Estimated by a model fitted to DFT

{"formula": "LuMg(111) on YB6(111)", "xc": "ML-estimated r²SCAN+rVV10", "W_sep [J/m²]": 2.06}
{"formula": "MgTa2O6(100) on RuSi(100)", "xc": "ML-estimated r²SCAN+rVV10", "W_sep [J/m²]": 1.02}
{"formula": "Cmcm ScGe2(021) on Fm-3m Ag(110)", "xc": "ML-estimated r²SCAN+rVV10", "W_sep [J/m²]": 1.95}
{"formula": "Sc3InN(110) on AlSb(110)", "xc": "ML-estimated r²SCAN+rVV10", "remark": "this method failed a lab check: work of separation", "W_sep [J/m²]": 2.22}
{"formula": "LuS(100) on ZnGa2S4(100)", "xc": "ML-estimated r²SCAN+rVV10", "remark": "this method failed a lab check: work of separation", "W_sep [J/m²]": 1.15}
{"formula": "CuRhO2(01-12) on KZnF3(110)", "xc": "ML-estimated r²SCAN+rVV10", "W_sep [J/m²]": 1.19}
{"formula": "MnPt(101) on PbF2(111)", "xc": "ML-estimated r²SCAN+rVV10", "remark": "this method failed a lab check: work of separation", "W_sep [J/m²]": 0.86}
{"formula": "Pnma TiB(210) on P4/nbm BaAl2Te4(100)", "xc": "ML-estimated r²SCAN+rVV10", "remark": "this method failed a lab check: work of separation", "W_sep [J/m²]": 1.09}
{"formula": "Pd2Ge(10-10) on LaSe(100)", "xc": "ML-estimated r²SCAN+rVV10", "W_sep [J/m²]": 2.09}
{"formula": "MnP-structured NiSi(011) with a Pd(111) overlayer", "xc": "ML-estimated r²SCAN+rVV10", "remark": "this method has passed no lab check, and failed one on pairs that react", "W_sep [J/m²]": 4.1}
{"formula": "antifluorite-structured Na2O(110) with a CuPd(110) overlayer", "xc": "ML-estimated r²SCAN+rVV10", "remark": "this method failed a lab check: a work of adhesion's change between two substrates", "W_sep [J/m²]": 1.36}
{"formula": "Ni3Ge(100) on MgIn2S4(100)", "xc": "ML-estimated r²SCAN+rVV10", "remark": "this method failed a lab check: work of separation", "W_sep [J/m²]": 2.6}
{"formula": "TiN(100) on TiNiSn(100)", "xc": "ML-estimated r²SCAN+rVV10", "remark": "this method failed a lab check: work of separation", "W_sep [J/m²]": 1.97}
{"formula": "BaNbO3(110) on NaCl(110)", "xc": "ML-estimated r²SCAN+rVV10", "remark": "this method failed a lab check: work of separation", "W_sep [J/m²]": 1.08}
{"formula": "α-MoB-structured WB(112) with a Fe(110) overlayer", "xc": "ML-estimated r²SCAN+rVV10", "remark": "this method has passed no lab check, and failed one on pairs that react", "W_sep [J/m²]": 4.59}
{"formula": "V5Si3(100) on BaHBr(001)", "xc": "ML-estimated r²SCAN+rVV10", "remark": "this method failed a lab check: work of separation", "W_sep [J/m²]": 0.97}